Learned estimates of DFT results for possibly hypothetical materials (not simulated directly):

Ti2RhPt2GaAl2 (#115) | ML-r2SCAN meta-GGA | N(EF) 0.453 per eV per atom
Al0.1875Ga0.8125As/GaAs on ZnSe0.9375Te0.0625(110) | ML-HSE06+SOC | predicted band gap Eg of GaAs 1.22 eV
Ra2LaScO5 (#19) | ML-r2SCAN meta-GGA | predicted minimum direct energy gap 3.66 eV
Cr2CuNiH5F4 (#19) | ML-r2SCAN+U | T_MFA 189 K
amorphous indium-arsenic-tellurium-selenium (3 at.% In, 3 at.% As, 79 at.% Te and 15 at.% Se) | ML-r2SCAN+rVV10 (remark: a learned potential made the glass) | average coordination number 2.3
Ca2Ni3SnSb3Pd9 (#160) | ML-r2SCAN meta-GGA | unscreened Drude plasma frequency ħω_p 3.32 eV
MgHfIrAl (#216) | ML-r2SCAN meta-GGA | electronic polarizability 12.4 Å³ per formula unit
CaLu2O4 (#62) | ML-DFT (PBEsol) | ε0 − ε∞ 19.5
Fm-3m Na2Te(110) on F-43m InP(100), fit 2 | ML-r2SCAN+rVV10 | shortest interatomic distance across the interface 2.78 angstrom
HfTi8PbSi2C6 (#164) | ML-r2SCAN meta-GGA | modulus of elasticity 289 GPa
CaV3O6 (#14) | ML-r2SCAN+U | F_vib including zero-point energy at 298 K 47 meV atom⁻¹
Ag2NpO4 (#139) | ML-r2SCAN meta-GGA | separation of the two highest valence bands in the VBM spin channel 0.051 eV
Ba2La2BiIr2O8 (#166) | ML-r2SCAN meta-GGA | ωp,min 0.04 eV
(001)-oriented Tm4TiSiO10 surface (#2) | ML-r2SCAN meta-GGA | energy of occupied surface states above the valence band maximum 0.317 eV
SrZn3GaSiIr3 (#107) | ML-r2SCAN meta-GGA | B/G ratio 1.95
CrRh6Ir2 (#12) | ML-r2SCAN meta-GGA | D(EF) 1.06 per eV per atom
AlMn2O5 (#63) | ML-r2SCAN+U | d ln M/d ln V 0.32
Li12ZnI4O5 (#2) | ML-DD-r2SCANH with spin-orbit coupling | bandgap difference (lowest direct − fundamental, DD-r2SCANH) 0.007 eV
Sr2InZn (P4/mmm) | ML-r2SCAN meta-GGA | luminous transmittance of a 10 nm thick film 36.3 %
Co2SN2 (#1) | ML-r2SCAN meta-GGA | K 102 GPa
In2Al3N5 (#194) | ML-r2SCAN and HSE06 | ΣI_IR 9806 km/mol
CsH2SbO4 (#43) | ML-r2SCAN meta-GGA | maximum thickness-shear electromechanical coupling coefficient k² 0.6 %
NiZnP (#129) | ML-r2SCAN meta-GGA | modulus of elasticity 128 GPa
Y3Sc8Cu4Au15 (#123) | ML-r2SCAN meta-GGA | interband ε2 at 0.75 eV 44.9